amorphous Ti0.6Ca0.4O1.6 on GaN by ML-r2SCAN with hybrid band edges (remark: a learned potential made the glass; this method failed a lab check) → barrier height for electrons going from the semiconductor to the insulator 1.20 eV